Rh₄AsSi (P4/mmm) by ML-r2SCAN → incompressibility 226 GPa
ZnO(000-1) covered by ZrW₂ by ML-r²SCAN with HSE06 band edges (remark: this method failed a lab check) → Schottky barrier to the conduction band 0.08 eV
amorphous Cu59Al37Hf4 oxide by ML-r²SCAN with HSE06's shift (remark: a learned potential made the glass; this method failed a lab check) → predicted E_Tauc 3.70 eV
LaAgSn₂P₄S₁₂ (P1), Laᵢ center by ML-r²SCAN+rVV10 with HSE06 band edges (remark: further charges may be stable) → (−1/0) acceptor level above the valence band 1.95 eV